Estimated by a model fitted to DFT

With estimated r²SCAN+rVV10, we obtain for the CuAu-I-type MnPt (101)/hexagonal TaSi2 (0001) interface a work of interfacial separation of 3.93 J/m².